Neural-network predictions for known or invented materials (not first-principles results)

* Mn [Im-3m], dilute Au solute: ML-r²SCAN solution energy E_sol (elemental solute reference) -0.13 eV